Properties predicted by machine learning (not calculations).

[ML-r2SCAN with HSE06 band edges] Zn2SnGeP4 in I-4, Ge vacancy (remark: further charges may be stable): trap level Et − Ev (+/0) = 0.28 eV
[ML-r2SCAN with HSE06 band edges] Cu3VS4 in P-43m, H_i center (remark: further charges may be stable): trap level Et − Ev (+/0) = 0.76 eV
[ML-r2SCAN with HSE06 band edges] Y2ZnGe6N12 in P1, Zr_Y center (remark: further charges may be stable): trap level Et − Ev (+/0) = 2.72 eV
[ML-DD-RSH-CAM] V2O3(SeO4)2 in C2/c, H_O center (remark: further charges may be stable): trap level Et − Ev (+/0) = 2.28 eV